crystal & functional & remark & work of separation [J/m²] \\
\hline
Ga(010) on Ti2N(111) (anti-rutile structure) & ML-r²SCAN+rVV10 & this method failed a lab check & 2.2 \\
Mg(0001)/olivine-structured BeAl₂O₄(101) & ML-r²SCAN+rVV10 & this method failed a lab check & 1.1 \\
Ru(0001)/C40-structured TaSi₂(10−11) & ML-r²SCAN+rVV10 & this method failed a lab check & 4.6 \\
Li(110)/fluorite-structured CaF₂(111) & ML-r²SCAN+rVV10 & this method failed a lab check & 0.4 \\